Provenance: each value below was estimated by a machine-learned model emulating the named method, and none was calculated or measured. Some random noise has been added.

Within the estimated DFT (r2SCAN) approximation, the segregation energy (dopant energy at the best interface site minus that inside the semiconductor) for palladium at an interstitial site at the boundary between germanium (001) and a film of C49-TiSi2 (remark: an idealized interface) takes the value about -2.2 eV.
For an interstitial gold atom at the boundary between silicon (001) and a film of LaGa2 (remark: an idealized interface), the segregation energy (best interface site versus semiconductor bulk, negative values favour pile-up) at the estimated DFT (r2SCAN) level of theory is -3.0 eV.
Question: For interstitial vanadium at an interface site in the scandium tantalate/silicon (001) stack (remark: an idealized interface; a learned potential made the glass), what is the interface segregation energy (lowest-energy interface site minus semiconductor bulk site) in estimated DFT (r2SCAN)? Answer: -1.47 eV.
If you need the bulk-to-interface transfer energy (dopant energy at the best interface site minus that in the semiconductor) for the palladium interstitial at the plane of contact between ytterbium (fcc) and silicon (110) (remark: an idealized interface), estimated DFT (r2SCAN) gives about -2.7 eV.
